Ni₂ScB₂C (No. 123) | ML-r²SCAN | shear modulus of elasticity 93 GPa
TiSnTe₂ (No. 8) | ML-r²SCAN | shear modulus of elasticity 21.5 GPa